Estimates, from a fitted model

Table. ML-estimated bandgap [electron-volts].
AgI2: 1.51
Mn2TlCoAs2O11: 1.86
Sr3Li2Sc4GeTe12: 0.85
Co(GeP)3: 0.87
Na2CaMoO4: 1.52
EuSrSiSe4: 2.24
trigonal CdH2CS4 (space group P31): 3.60
Zn(NO3)2: 4.50